At the ML-RPBE level, the (001) face of Cu6GaAl5 (space group Immm, #71) shows a hydrogen adsorption energy calculated with the RPBE functional of 0.07 eV.
According to ML-DFT (r2SCAN), the (0001) face of Hf2Sn2N (space group P-3m1, #164) has an adsorption energy E_ads of H at the r2SCAN level of 0.06 eV.
At the ML-DFT (r2SCAN) level, the (001) surface of Ba17NaV7Ru7O43 (space group P4mm) shows an adsorption energy E_ads of F at the r2SCAN level of -1.10 eV.
According to ML-RPBE, the (001) face of Ta2SiAs3 (space group P-4m2, #115) has a RPBE-calculated adsorption energy E_ads for OH of 0.23 eV.
At the ML-DFT (r2SCAN) level, the (10-1) face of Er5SiS5 (space group Cm, #8) shows an adsorption energy E_ads of O at the r2SCAN level of -1.38 eV.
At the ML-RPBE level, the (110) face of LiPr2Y2 (space group P4/mbm, #127) shows a hydrogen adsorption energy calculated with the RPBE functional of -0.80 eV.
At the ML-RPBE level, the (010) face of LaSn2 (space group Cmmm, #65) shows a RPBE-calculated adsorption energy E_ads for OH of -0.78 eV.
According to ML-RPBE, the (211) face of Ce2MgCu2 (space group P4/mbm, #127) has a RPBE-calculated adsorption energy E_ads for CH3 of 0.32 eV.
According to ML-RPBE, the (010) surface of LaZr2Bi (space group Cmcm) has an oxygen adsorption energy calculated with the RPBE functional of -1.49 eV.
According to an ML model of the study of adsorption in HSE06+D4 (starting from r2SCAN's structures), the (010) surface of Y5GeSe5 (space group C2/m) has a COOH adsorption energy (HSE06+D4) of -1.25 eV.
At the ML model of the study of adsorption in HSE06 (starting from r2SCAN's structures) level, the (001) surface of ScCo3In9 (space group C2/m) shows an E_ads(H) from HSE06 of -0.29 eV.
At the ML-RPBE level, the (021) surface of LiZn2CoO4 (space group Cmmm) shows a hydrogen adsorption energy calculated with the RPBE functional of -0.35 eV.
According to ML-DFT (r2SCAN), the (010) face of Ba2Ca4Sc3Bi3O15 (space group C2/c, #15) has an adsorption energy of CO calculated with the r²SCAN functional of -0.72 eV.
At the ML model of the study of adsorption in HSE06 (starting from r2SCAN's structures) level, the (11-20) face of AgBe3AlO5 (space group R3m, #160) shows an E_ads(H) from HSE06 of 0.27 eV.
At the ML-RPBE level, the (010) surface of YInSn (space group Cmcm) shows an oxygen adsorption energy calculated with the RPBE functional of -1.06 eV.
According to an ML model of the study of adsorption in HSE06 (starting from r2SCAN's structures), the (210) face of MnSe2 (manganese diselenide) (space group Pa-3, #205) has a CO adsorption energy (HSE06) of -0.48 eV.
According to an ML model of the study of adsorption in HSE06+D4 (starting from r2SCAN's structures), the (10-10) face of Ti6NiAl2 (space group P-62m, #189) has a CO adsorption energy (HSE06+D4) of -3.64 eV.
According to ML-RPBE, the (0001) face of TiCu9In2 (space group R-3m, #166) has a RPBE-calculated adsorption energy E_ads for OH of -0.10 eV.
According to an ML model of the study of adsorption in HSE06+D4 (starting from r2SCAN's structures), the (0001) face of CaNb4Al4In3Rh2 (space group P3m1, #156) has an energy of adsorption of hydrogen from D4-corrected HSE06 of -0.61 eV.
At the ML model of the study of adsorption in HSE06 (starting from r2SCAN's structures) level, the (012) face of V2NiSi (space group P21/m, #11) shows a CH3 adsorption energy (HSE06) of -0.21 eV.
According to ML-RPBE, the (100) surface of Li6Ba2Mg (space group C2/m) has a hydrogen adsorption energy calculated with the RPBE functional of -0.53 eV.
According to ML-RPBE, the (112) surface of Y10In3Si2Rh10 (space group P-4m2) has a RPBE-calculated adsorption energy E_ads for CO of -1.89 eV.
According to ML-DFT (r2SCAN), the (10-10) face of Cr2PaC (space group P63/mmc, #194) has an adsorption energy of CO calculated with the r²SCAN functional of -2.74 eV.
According to ML-RPBE, the (10-13) face of Al2O3 (alumina) (space group P-31m, #162) has an oxygen adsorption energy calculated with the RPBE functional of 2.09 eV.
At the ML model of the study of adsorption in HSE06 (starting from r2SCAN+rVV10's structures) level, the (100) face of Be3CdS4 (space group P-43m, #215) shows a CO adsorption energy (HSE06) of -0.45 eV.
According to ML-RPBE, the (20-21) surface of Zr2HfC3 (space group P-3m1) has an oxygen adsorption energy calculated with the RPBE functional of -0.30 eV.
According to ML-DFT (r2SCAN), the (112) surface of Ca2PtIn (space group P4/mmm) has an adsorption energy of OH calculated with the r²SCAN functional of -1.93 eV.
According to ML-RPBE, the (103) surface of Li8Mg4Hg3CdP8 (space group P-4) has an oxygen adsorption energy calculated with the RPBE functional of -0.17 eV.
According to ML-BEEF-vdW, on RPBE's structures, the (010) face of Ba2Zr5Si4 (space group P1, #1) has a BEEF-vdW hydrogen adsorption energy E_ads of -0.72 eV.
At the ML-DFT (r2SCAN) level, the (110) face of SO2 (sulfur dioxide) (space group P42/mnm, #136) shows an adsorption energy E_ads of H at the r2SCAN level of 0.08 eV.
According to an ML model of the study of adsorption in HSE06+D4 (starting from r2SCAN's structures), the (100) face of YMg4SiSnIr3 (space group I4mm, #107) has an energy of adsorption of chlorine from D4-corrected HSE06 of -2.49 eV.
According to ML-RPBE, the (111) surface of CoGeS (space group Pbca) has a RPBE-calculated adsorption energy E_ads for OH of 0.04 eV.